Estimates, from a fitted model

Columns: ML-estimated band gap [electronvolts]; ML-estimated compression modulus [GPa]
Ba0.34Zn0.66Se = 2.70, 45.1
K2Zn0.2Cd0.8Te2 = 2.57, 18.3
SnAgRb2Se4 = 1.74, 18.0
Li2SrP4O12 = 8.03, 56
titanium(I) bromide = 0.91, 34.3
Ta0.4Sb0.6Ag3Se4 = 1.03, 35.0
K3Cu0.2Na0.8Sn3Se8 = 1.95, 17.0
WCrScO6 = 2.31, 183
GaYSr2Te5 = 1.16, 34.0
K3SmSb2S8 = 2.08, 20.1
Pr4S3NCl2.4Br0.6 = 3.20, 57
GaN0.99C0.01 = 3.33, 205
MoSr2O5 = 3.51, 70
NaFBiSe3 = 1.25, 28.5
AlAs4Se8 = 1.49, 22.2
Ta11Na5O30 = 4.10, 149
ZrCu0.05Si0.95O4 = 5.37, 226
SrAsSe3 = 1.73, 31.9
Sr2SO5 = 5.69, 68
Nd2SeO6 = 4.48, 125
PbCoPr2O6 = 1.30, 147
MgCu2GeTe4 = 0.98, 49.9
PbO1.92Cl0.08 = 2.39, 84
TlHg2AgS4 = 1.05, 46.4
NaGe0.02Sn0.98As = 0.67, 31.2
CuIn2.85Ga0.15Te5 = 0.91, 32.9
CuAl0.22Ga0.78Te2 = 1.42, 52
Rb2Cd0.95Mn0.05I4 = 3.38, 10.7
KF·H2O = 7.98, 21.4
NaFe3H6W0.02Se1.98O14 = 2.47, 60
Sc2O2.85S0.15 = 5.09, 177
WMgCl4O2 = 3.27, 22.9